Machine-learning estimates, not calculations

β-Ga2O3 (space group C2/m), Si on O's site next to Y on Ga's site by surrogate DFT-HSE06 (remark: shallow levels aren't counted) → transition level above valence band (+1/0) 2.66 eV
α-Al2O3 (space group R-3c), Be on Al's site next to Sn on Al's site by ML-estimated DFT-HSE06 (remark: shallow levels aren't counted) → transition level above valence band (+1/0) 0.69 eV
α-quartz silicon(IV) oxide, oxygen-site phosphorus next to hydrogen at an interstitial site (P_O–H_i) by surrogate DFT-HSE06 (remark: shallow levels aren't counted) → transition level above valence band (+3/+2) 0.18 eV
h-boron nitride (space group P63/mmc, no. 194), nitrogen-site fluorine next to a boron monovacancy (F_N–V_B) by surrogate DFT-HSE06 (remark: shallow levels aren't counted) → transition level above valence band (-1/-2) 4.63 eV
wurtzite AlN (space group P63mc), La on Al's site next to Ti on Al's site by ML-predicted DFT-HSE06 (remark: shallow levels aren't counted) → transition level above valence band (+1/0) 3.62 eV
3C-gallium monophosphide, gallium-site zinc next to iron at an interstitial site (Zn_Ga–Fe_i) by surrogate DFT-HSE06 (remark: shallow levels aren't counted) → transition level above valence band (+1/0) 0.01 eV
ordered Hf0.5Zr0.5O2 (space group Pc, no. 7), zirconium-site lithium next to hafnium-site scandium (Li_Zr–Sc_Hf), ordered alloy phase by ML-estimated DFT-HSE06 (remark: shallow levels aren't counted) → transition level above valence band (0/-1) 1.16 eV
diamond cubic elemental silicon, substitutional zinc next to nitrogen at an interstitial site (Zn_Si–N_i) by surrogate DFT-HSE06 (remark: shallow levels aren't counted) → transition level above valence band (0/-1) 0.48 eV
sinoite (disilicon dinitride oxide), silicon-site hafnium next to silicon-site tantalum (Hf_Si–Ta_Si) by ML-estimated DFT-HSE06 (remark: shallow levels aren't counted) → transition level above valence band (-1/-2) 6.32 eV
o-hafnium(IV) oxide (space group Pca21, no. 29), oxygen-site arsenic next to hafnium-site niobium (As_O–Nb_Hf) by ML-DFT-HSE06 (remark: shallow levels aren't counted) → transition level above valence band (-2/-3) 5.59 eV
4H-carborundum (space group P63mc, no. 186), carbon-site fluorine next to sodium at an interstitial site (F_C–Na_i) by ML-predicted DFT-HSE06 (remark: shallow levels aren't counted) → transition level above valence band (+2/+1) 2.04 eV
B1 magnesium monoxide, magnesium-site boron next to copper at an interstitial site (B_Mg–Cu_i) by ML-estimated DFT-HSE06 (remark: shallow levels aren't counted) → transition level above valence band (+3/+2) 1.96 eV